Approximate values from a learned model for materials that may not exist (not first-principles results).

With ML-r2SCAN+rVV10, we obtain for Br4GaSc (C2/m, No. 12) an estimated band gap of 1.30 eV. With ML-r2SCAN, we obtain for Cd4CuS5 (R3m, No. 160) an estimated band gap of 0.00 eV. Calculations on O6PbSi2Sn (C2/c, No. 15) with ML-r2SCAN yield an estimated band gap of 3.00 eV. Calculations on Au5Mg15Nd32Pt4 (I-4m2, No. 119) with ML-r2SCAN (remark: 4f levels left out) yield an estimated band gap of 0.00 eV. Calculations on CrN9Ta17 (P1, No. 1) with ML-r2SCAN yield an estimated band gap of 0.00 eV. Calculations on trirutile MnO6Sb2 with ML-r2SCAN+U yield an estimated band gap of 0.20 eV. With ML-r2SCAN+rVV10, we obtain for SO2BrF (Pca21) an estimated band gap of 4.40 eV. With ML-r2SCAN+rVV10, we obtain for In10IrS10 (Pbam) an estimated band gap of 0.00 eV.